{"formula": "a-SiO₂ with an AuBi overlayer", "xc": "ML-r²SCAN", "remark": "a learned potential made the glass", "work per unit area to separate the interface without relaxation [J m⁻²]": 0.0}
{"formula": "a-HfSiO₄ with a largely disordered Cd₃V overlayer", "xc": "ML-r²SCAN", "remark": "a learned potential made the glass", "work per unit area to separate the interface without relaxation [J m⁻²]": 0.8}
{"formula": "a-Al₂O₃ with a crystalline W₃RuN₄ overlayer, interfacial oxygen 4.5 nm⁻²", "xc": "ML-r²SCAN", "remark": "a learned potential made the glass", "work per unit area to separate the interface without relaxation [J m⁻²]": 3.2}
{"formula": "a-SiO₂ with a Pt₃Ba overlayer", "xc": "ML-r²SCAN", "remark": "a learned potential made the glass", "work per unit area to separate the interface without relaxation [J m⁻²]": 1.1}
{"formula": "a-ZrO₂ with a Tl₃Hf overlayer", "xc": "ML-r²SCAN", "remark": "a learned potential made the glass", "work per unit area to separate the interface without relaxation [J m⁻²]": 1.3}
{"formula": "a-SiO₂ with a Ru₃Rh overlayer", "xc": "ML-r²SCAN", "remark": "a learned potential made the glass", "work per unit area to separate the interface without relaxation [J m⁻²]": 0.8}
{"formula": "a-ZrO₂ with a crystalline Mo₃TiN₄ overlayer", "xc": "ML-r²SCAN", "remark": "a learned potential made the glass", "work per unit area to separate the interface without relaxation [J m⁻²]": 2.2}
{"formula": "CoSn on amorphous HfO2", "xc": "ML-r²SCAN", "remark": "a learned potential made the glass", "work per unit area to separate the interface without relaxation [J m⁻²]": 0.4}
{"formula": "a-HfSiO₄ with an AlNb overlayer", "xc": "ML-r²SCAN", "remark": "a learned potential made the glass", "work per unit area to separate the interface without relaxation [J m⁻²]": 1.2}
{"formula": "a-Al₂O₃ with a technetium overlayer", "xc": "ML-r²SCAN", "remark": "a learned potential made the glass", "work per unit area to separate the interface without relaxation [J m⁻²]": 2.2}
{"formula": "a-ZrO₂ with a Ta₃V overlayer, interfacial oxygen 7 nm⁻²", "xc": "ML-r²SCAN", "remark": "a learned potential made the glass", "work per unit area to separate the interface without relaxation [J m⁻²]": 2.9}
{"formula": "a-Al₂O₃ with a Hf₃Sb overlayer", "xc": "ML-r²SCAN", "remark": "a learned potential made the glass", "work per unit area to separate the interface without relaxation [J m⁻²]": 1.7}
{"formula": "a-Al₂O₃ with a Cr₃Zr overlayer", "xc": "ML-r²SCAN", "remark": "a learned potential made the glass", "work per unit area to separate the interface without relaxation [J m⁻²]": 3.0}
{"formula": "a-Al₂O₃ with an AlPd overlayer", "xc": "ML-r²SCAN", "remark": "a learned potential made the glass", "work per unit area to separate the interface without relaxation [J m⁻²]": 1.4}
{"formula": "crystalline MoTaC2 on amorphous Al2O3", "xc": "ML-r²SCAN", "remark": "a learned potential made the glass", "work per unit area to separate the interface without relaxation [J m⁻²]": 1.2}
{"formula": "a-SiO₂ with a RuNb overlayer", "xc": "ML-r²SCAN", "remark": "a learned potential made the glass", "work per unit area to separate the interface without relaxation [J m⁻²]": 1.7}
{"formula": "a-ZrO₂ with a Pt₃Y overlayer", "xc": "ML-r²SCAN", "remark": "a learned potential made the glass", "work per unit area to separate the interface without relaxation [J m⁻²]": 2.6}
{"formula": "crystalline WZr on amorphous ZrO2", "xc": "ML-r²SCAN", "remark": "a learned potential made the glass", "work per unit area to separate the interface without relaxation [J m⁻²]": 4.1}
{"formula": "a-SiO₂ with a crystalline TiZrC₂ overlayer", "xc": "ML-r²SCAN", "remark": "a learned potential made the glass", "work per unit area to separate the interface without relaxation [J m⁻²]": 1.0}
{"formula": "largely disordered CrZr on amorphous Al2O3 with 4.5 O/nm² between them", "xc": "ML-r²SCAN", "remark": "a learned potential made the glass", "work per unit area to separate the interface without relaxation [J m⁻²]": 3.1}
{"formula": "a-HfO₂ with an Au₃Mo overlayer", "xc": "ML-r²SCAN", "remark": "a learned potential made the glass", "work per unit area to separate the interface without relaxation [J m⁻²]": 0.9}
{"formula": "a-Al₂O₃ with an AuRe overlayer", "xc": "ML-r²SCAN", "remark": "a learned potential made the glass", "work per unit area to separate the interface without relaxation [J m⁻²]": 0.5}
{"formula": "a-HfSiO₄ with a largely disordered IrZr overlayer", "xc": "ML-r²SCAN", "remark": "a learned potential made the glass", "work per unit area to separate the interface without relaxation [J m⁻²]": 3.0}
{"formula": "a-Al₂O₃ with a FeMo overlayer", "xc": "ML-r²SCAN", "remark": "a learned potential made the glass", "work per unit area to separate the interface without relaxation [J m⁻²]": 2.3}